Estimated by a model fitted to DFT

Compound  Case  Method  Result
monoclinic hafnium dioxide  sodium–sulfur defect pair (Na_i–S_O)  ML-HSE06 hybrid DFT  binding energy Eb (neutral pair from neutral constituents, positive = bound) 0.34 eV
3C-silicon carbide  germanium–barium defect pair (GeSi–BaC)  ML-HSE06 hybrid DFT  binding energy Eb (p-type limit, EF = Ev, positive = bound) 0.27 eV